A fitted model's guesses (not calculations)

interface between Re(0001) and Zr-terminated ZrB2(0001) by ML-r²SCAN+rVV10 (remark: this method failed a lab check) → work of separation 4.98 J/m^2
LaAu2S3 (space group No. 8) by ML-r²SCAN+rVV10 → ΔHf -0.99 eV per atom
NC (space group No. 186), vacant carbon site (VC) by ML-DFT-HSE06 (remark: further charges may be stable) → (+/0) CTL above the VBM 0.83 eV
ScSe(100) deposited on AgAlO2(10-10) by ML-r²SCAN+rVV10 with HSE06 band edges (remark: this method failed a lab check) → n-type Schottky barrier 0.53 eV
Mo–amorphous ZrO2 interface by ML-DFT-r2SCAN (remark: a learned potential made the glass) → unrelaxed W_sep 2.84 J/m^2
silicon zinc oxide glass (Si0.85Zn0.15O1.85) by ML-r²SCAN+rVV10 (remark: a learned potential made the glass) → density ρ 2.50 g/cc
AgCuPd2 (space group No. 166), (0001) face by ML-DFT-r2SCAN → surface formation energy 1.28 J/m^2
TiCeAsO2 (space group No. 63) by ML-DFT-r2SCAN → ΔHf -2.78 eV per atom
SrV3O8 (space group C2/m), (101) surface, from the bulk band edges by ML-r²SCAN+U → ionization potential (IP) 6.69 eV
Pt2PdIrCoCa2 (space group No. 11) by ML-DFT-r2SCAN → ωp 2.93 eV
Na2BiSbSe4 (space group P21/m), (100) surface by ML-DFT-r2SCAN → surface formation energy 0.24 J/m^2
Mn2PoTe3 (space group No. 44), single Mn ↔ Po site swap, charge: 0 by ML-r²SCAN+rVV10 → total energy change on exchanging the positions of two nearby atoms 1.27 eV